Surrogate-model predictions

* Pb (001)/YF₃ (111): ML-predicted r2SCAN+rVV10 (remark: this method failed a lab check: a work of adhesion's change between two substrates) work of separation (WoS) 0.31 J/m²
* trigonal CaMg₂N₂ (10-11) with a rhombohedral Ni₃C (01-12) overlayer: ML-predicted r2SCAN+rVV10 (remark: this method failed a lab check: work of separation) work of interfacial separation 2.48 J/m²
* cubic YP (100) with a hexagonal Hf₅Si₃ (10-10) overlayer: ML-predicted r2SCAN+rVV10 work of interfacial separation 2.35 J/m²
* rhombohedral KTbS₂ (10-14) with a cubic Cs (110) overlayer: ML-predicted r2SCAN+rVV10 (remark: this method failed a lab check: work of separation) work of interfacial separation 0.59 J/m²